1. Pm-3m LaCd(100) on I4/mmm Hf3Te2(001): ML-r²SCAN+rVV10 (remark: this method failed a lab check) work of separation 1.4 J/m²
2. magnesium pyrovanadate (C2/m): ML-r2SCAN shear modulus 46 GPa